Estimates for ideal, clean interfaces

At the surrogate r2SCAN+rVV10 level, a cubic V$_3$Sn (100)/cubic KCl (100) junction (remark: this method failed a lab check: work of separation) shows a work of separation of 0.4 J/m². At the surrogate r2SCAN+rVV10 level, a triclinic Te$_3$SeO$_8$ (001)/tetragonal HfO$_2$ (101) junction shows a work of separation of 0.7 J/m². According to surrogate r2SCAN+rVV10, a hexagonal NiSb (0001)/tetragonal Ca$_4$Bi$_2$O (001) junction (remark: this method failed a lab check: work of separation) has a work of separation of 1.5 J/m². At the surrogate r2SCAN+rVV10 level, Ta(110) on BiOCl(001) (matlockite structure) (remark: this method failed a lab check: a work of adhesion's change between two substrates) shows a work of separation of 0.7 J/m². According to surrogate r2SCAN+rVV10, a cubic Li (100)/hexagonal Mg (10-10) junction has a work of separation of 1.1 J/m². According to surrogate r2SCAN+rVV10, P63/mmc V2AlC(0001) on P42/mnm SnO2(101) (remark: this method failed a lab check: work of separation) has a work of separation of 4.7 J/m². According to surrogate r2SCAN+rVV10, a cubic LaTe (100)/tetragonal BaAu$_2$O$_4$ (112) junction (remark: this method failed a lab check: work of separation) has a work of separation of 3.9 J/m². At the surrogate r2SCAN+rVV10 level, Fd-3m Bi2Ir2O7(111) on Fm-3m Rh(111) shows a work of separation of 2.8 J/m². At the surrogate r2SCAN+rVV10 level, a cubic Pt (100)/tetragonal HfO$_2$ (100) junction (remark: this method failed a lab check: work of separation) shows a work of separation of 1.5 J/m². According to surrogate r2SCAN+rVV10, a cubic Nb$_3$Al$_2$C (100)/cubic La (100) junction has a work of separation of 2.9 J/m². At the surrogate r2SCAN+rVV10 level, a trigonal CaZn$_2$P$_2$ (10-11)/cubic Mg$_2$Si (111) junction shows a work of separation of 0.9 J/m². At the surrogate r2SCAN+rVV10 level, a cubic Mo$_3$Ge (111)/rhombohedral KErS$_2$ (0001) junction (remark: this method failed a lab check: work of separation) shows a work of separation of 0.5 J/m². According to surrogate r2SCAN+rVV10, a cubic Cr$_3$Si (111)/hexagonal Zr$_2$InN (0001) junction has a work of separation of 4.8 J/m². According to surrogate r2SCAN+rVV10, a tetragonal MnIr (110)/rhombohedral Bi$_4$Se$_3$ (0001) junction has a work of separation of 1.5 J/m². At the surrogate r2SCAN+rVV10 level, a tetragonal Y$_2$BiO$_2$ (103)/tetragonal Mo$_3$B$_2$ (201) junction shows a work of separation of 2 J/m². At the surrogate r2SCAN+rVV10 level, a tetragonal TaO$_2$ (100)/rhombohedral Sb (0001) junction shows a work of separation of 0.3 J/m². According to surrogate r2SCAN+rVV10, a rhombohedral Y$_2$C (10-14)/hexagonal Ti$_2$InN (0001) junction has a work of separation of 2.7 J/m². According to surrogate r2SCAN+rVV10, a cubic Ag (100)/rhombohedral NaErS$_2$ (10-14) junction (remark: this method failed a lab check: work of separation) has a work of separation of 0.9 J/m². According to surrogate r2SCAN+rVV10, a tetragonal Co$_2$B (110)/tetragonal Ni$_2$B (110) junction has a work of separation of 6.7 J/m². At the surrogate r2SCAN+rVV10 level, P63/mmc PtSb(10-10) on P-4m2 AlInP2(100) [zincblende (110)] (remark: this method failed a lab check: work of separation) shows a work of separation of 1.4 J/m². According to surrogate r2SCAN+rVV10, P6/mmm LaCu2(10-10) on I4/mcm Ta2B(101) has a work of separation of 4 J/m². At the surrogate r2SCAN+rVV10 level, P63/mmc NiAs(10-11) on Cmcm TiSi2(010) shows a work of separation of 3.4 J/m². According to surrogate r2SCAN+rVV10, P-3m1 PtTe2(0001) on Pnma BaH2(001) (remark: this method failed a lab check: work of separation) has a work of separation of 0.5 J/m². At the surrogate r2SCAN+rVV10 level, I4/mmm CaO2(001) on Fm-3m CaS(100) shows a work of separation of 0.5 J/m².